Machine-learning estimates, not calculations

Q: What does estimated r2SCAN+rVV10 give for Pm-3m BaZrO3(110) on F-43m BeTe(110)?
A: The work of separation is 1.64 J/m².